These calculated values have been blurred a little, so none is exact

β-Ga2O3 (C2/m), N on O's site next to Zn on Ga's site; approximate HSE06 hybrid DFT (remark: N_O–Zn_Ga(+1) is lower with its parts further apart; N_O–Zn_Ga(+1) has rearranged away from the named sites; the host may rearrange around N_O–Zn_Ga(+1)); (+/0) defect level above the top of the valence band 1.76 eV
hexagonal BN, (V_B–V_N) defect complex; approximate HSE06 hybrid DFT (remark: the host may rearrange around v_B–v_N(-2)); (-/2-) defect level above the top of the valence band 4.47 eV
4H-SiC (P63mc), Ge on Si's site next to Ti on Si's site; approximate HSE06 hybrid DFT; pairing energy (positive means attraction) for (Ge_Si-Ti_Si)^- from Ge_Si^0 + Ti_Si^- -0.08 eV
diamond-cubic Ge (Fd-3m), Ga on Ge's site next to Sb on Ge's site; approximate HSE06 hybrid DFT; pairing energy (positive means attraction) for neutral defects 1.41 eV
GaAs, Ag_i migration, singly positive; approximate HSE06 hybrid DFT; E_m (3D) 0.27 eV
monoclinic ZrO2 (P2_1/c), (Ca_Zr–Ca_Zr) defect complex; approximate HSE06 hybrid DFT (remark: the host may rearrange around Ca_Zr–Ca_Zr(+1); a lower state of Ca_Zr–Ca_Zr(+1) may be missing; the host may rearrange around Ca_Zr–Ca_Zr(0)); (+/0) defect level above the top of the valence band 0.9 eV
hexagonal WS2 (P6_3/mmc), H_i migration, bulk 2H, singly negative; approximate r2SCAN meta-GGA (remark: r2SCAN's barrier changed by -0.10 eV from the smaller supercell to the larger, so it may not be converged in the cell's size); energy barrier for migration within the (0 0 1) plane 0.14 eV
tetragonal GeO2, N_O center; approximate HSE06 hybrid DFT; (0/-) defect level above the top of the valence band 2.63 eV
GaN, (Li_Ga–Si_Ga) defect complex; approximate HSE06 hybrid DFT; pairing energy (positive means attraction) for neutral defects 3.48 eV
hexagonal Ti (P6_3/mmc), diffusion of titanium-site indium via titanium vacancies, hcp; approximate r2SCAN meta-GGA; energy barrier for migration within the (0 0 1) plane 1.05 eV
hexagonal Si3N4 (P6_3/m), Au_i migration, β-phase, singly positive; approximate r2SCAN meta-GGA; migration barrier E_m in the [0 0 1] direction 0.06 eV
ZnO, (Cu_Zn–F_O) defect complex; approximate HSE06 hybrid DFT; (+/0) defect level above the top of the valence band 2.8 eV
cubic C (Fd-3m), (Sn_C–Sn_C) defect complex; approximate HSE06 hybrid DFT (remark: Sn_C–Sn_C(0) may not be converged; Sn_C–Sn_C(-2) may not be converged); (0/2-) defect level above the top of the valence band 4.66 eV
monoclinic ordered Hf0.5Zr0.5O2 (Pc), (C_O–Sc_Hf) defect complex, modeled as an ordered alloy; approximate HSE06 hybrid DFT; (+/-) defect level above the top of the valence band 3.5 eV
tetragonal SnO2 (P4_2/mnm), diffusion of oxygen-site fluorine via oxygen vacancies, rutile, singly positive; approximate r2SCAN meta-GGA (remark: The lowest form has the vacancy as far from the guest as the definition allows, so they may repel, and be kept together only by the definition; In r2SCAN, at the highest saddle, a mostly filled level lies 0.13 eV above the host's conduction edge, so with that method's gap the defect may not hold this charge there); E_m (3D) 2.31 eV
rhombohedral Al2O3 (R-3c), Ag_i migration, corundum, doubly positive, unpaired electrons: 1; approximate HSE06 hybrid DFT; E_m (3D) 2.3 eV